Estimated by a model fitted to DFT

With ML-predicted HSE06, we obtain for K at an interstitial site as a nearest neighbour of F at a site normally held by O in rock-salt MgO a binding energy of the neutral pair of 0.3 eV.
With ML-estimated HSE06, we obtain for Zn on the Zr site paired with interstitial Na in Hf0.5Zr0.5O2 in hafnia's polar orthorhombic form, with Hf and Zr in alternate (001) planes (remark: shallow levels aren't counted) a transition level above valence band (-1/-3) of 5.33 eV.
Calculations on the nearest-neighbour configuration of the Cl_i defect and one Zr atom in place of a host Ga atom in β-Ga2O3 with estimated HSE06 yield an association energy for Zr_Ga(+1) + Cl_i(+1) → Zr_Ga–Cl_i(+2) of -0.18 eV.
Calculations on O_P with a neighbouring V_P in the +2 charge state in GaP (F-43m) (zinc-blende) with ML-estimated HSE06 yield a long-range migration barrier of 2.74 eV.
With estimated HSE06, we obtain for Y substituting for Ga immediately neighbouring a single Be atom replacing Ga in wurtzite GaN (P63mc) a neutral complex dissociation energy of 0.36 eV.
With ML-HSE06, we obtain for O substituting for Al beside C in place of one Al atom in corundum (Al2O3) (remark: shallow levels aren't counted) a +4/+3 charge-state transition energy above the VBM of 0.21 eV.
With ML-estimated HSE06, we obtain for C at an O site next to a K_Ti substitution in tetragonal SrTiO3 (remark: shallow levels aren't counted) a depth of the +5/+3 level below the CBM of 2.17 eV.
Calculations on the complex formed by an interstitial vanadium atom and an interstitial C atom in 2H-tungsten(IV) sulfide with surrogate HSE (remark: shallow levels aren't counted) yield a donor level (1+/0) above Ev of 0.55 eV.
With estimated HSE06, we obtain for a Na_Hf substitution paired with a H_i interstitial in hafnon, HfSiO4 (remark: shallow levels aren't counted) a transition level above valence band (+1/0) of 0.39 eV.
Calculations on Br on Si's site next to S on Si's site in 4H-SiC with estimated HSE06 yield an energy gain upon Br_Si(-1) + S_Si(0) → Br_Si–S_Si(-1) of 1.13 eV.
Calculations on the nearest-neighbour configuration of the Cr interstitial and one Ru atom in place of a host Ge atom in diamond-cubic Ge (Fd-3m) with ML-HSE06 (remark: shallow levels aren't counted) yield a E(+1/0) − E_VBM of 0.58 eV.
With estimated HSE06, we obtain for the Sc_Ga substitutional defect paired with the N interstitial at nearest-neighbour distance in zinc-blende GaAs (F-43m) (remark: shallow levels aren't counted) a thermodynamic charge transition level (0/-1) from the valence band of 0.64 eV.